A fitted model's guesses (not simulated directly)

Task: estimate the ML-r²SCAN+rVV10 with HSE06 band edges result for Ce(111) on Ta3N5(110) (pseudobrookite structure).
Answer: electron injection barrier 0.25 eV

Q: What does ML-r²SCAN+rVV10 with HSE06 band edges give for Al(001)/LiTaO3(11−20)?
A: The electron injection barrier is 0.74 eV.